Q: What does ML-r²SCAN+rVV10 give for ReTa2O7 (C2/c)?
A: The site magnetic moment (max.) is 1.0 μ_B.